Estimated by a model fitted to DFT

1. rock-salt MgO, Re atom occupying a Mg site next to Te substituting for O: ML-predicted HSE06 binding energy of the pair in charge state +1 0.7 eV
2. tetragonal GeO2, N-on-O substitution and substitutional La on the Ge site side by side: estimated HSE06 pair binding energy at total charge +2 2.44 eV
3. rutile SnO2 (space group P42/mnm), 1NN complex of the Nb_Sn substitutional defect with Si on the Sn sublattice: ML-HSE06 stabilization energy of the pair in Nb_Sn(+1) + Si_Sn(0) → Nb_Sn–Si_Sn(+1) 0.23 eV
4. monoclinic HfO2, interstitial Be paired with the O interstitial at nearest-neighbour distance: ML-estimated HSE06 binding energy (attraction positive) for Be_i(+2) + O_i(-2) → Be_i–O_i(0) 1.69 eV